Ba4Li3Hf3Nb3O19 (P3, No. 143), neutral vacancy on the oxygen sublattice, O-rich limit; ML-r²SCAN+U; formation enthalpy: 6.03 eV
Ni2Pd3B (P4332, No. 212), neutral vacancy on the boron sublattice, B-rich limit; ML-r2SCAN meta-GGA; formation enthalpy: 0.98 eV
Ag2GeTe2Se (Cmc21, No. 36), neutral vacancy on the silver sublattice, Ag-rich limit; ML-r²SCAN+rVV10; formation enthalpy: 0.22 eV
Y2Te2(SiN2) (P-3m1), neutral Y vacancy, Y-rich; ML-r2SCAN meta-GGA; formation enthalpy: 7.69 eV
NaCuHfSe3 (Pnma, No. 62), neutral vacancy on the copper sublattice, Cu-rich limit; ML-r2SCAN meta-GGA; formation enthalpy: 0.40 eV
Ca3CdS4 (I4/mmm), neutral S vacancy, S-rich; ML-r²SCAN+rVV10; formation enthalpy: 3.74 eV
epsilon-tungsten hemicarbide, neutral vacancy on the carbon sublattice, C-rich limit; ML-r2SCAN meta-GGA; formation enthalpy: 0.33 eV
La6Ga9Au4 (P1, No. 1), neutral vacancy on the lanthanum sublattice, La-rich limit; ML-r2SCAN meta-GGA; formation enthalpy: 3.23 eV